Properties predicted by machine learning for known or invented materials.

ML-r²SCAN+rVV10 predicts that Pt3Sn (111) on a C-terminated WC (0001) substrate (remark: this method failed a lab check) has an interfacial work of separation of 3.85 J m⁻².

ML-r²SCAN with HSE06's shift gives Ti0.43Al0.34Hf0.23O1.83 glass (remark: a learned potential made the glass; this method failed a lab check) a predicted optical band gap E_g from the Tauc plot of 4.24 eV.